# Learned estimates of DFT results for known or invented materials

MoTl in contact with HfO2, with 4.5 interfacial O atoms per nm² was studied in ML-DFT-r2SCAN (remark: a learned potential made the glass), where its unrelaxed work of adhesion equals 1.98 J m⁻².
the Mo host with Sn solute at T = 700 K was studied in ML-DFT-r2SCAN, where its grain boundary segregation free energy equals -0.91 eV.
Sr3PrGe4O12 (#229) was studied in ML-DFT-r2SCAN (remark: 4f levels left out), where its predicted band-gap energy equals 0.00 eV.
Fm-3m K2Te(110) on Fd-3m Si(110), fit 2 was studied in ML-r²SCAN+rVV10 with HSE06 band edges, where its valence band offset (K2Te relative to Si) equals -1.52 eV.